Surrogate-model predictions

surrogate r2SCAN+rVV10 predicts that PtCoO2 (01-12)/B6P (10-11) (remark: this method failed a lab check: work of separation) has a work of separation of 2.9 J/m².

surrogate r2SCAN+rVV10 predicts that FePt (100)/Ru (0001) has a work of separation of 4.6 J/m².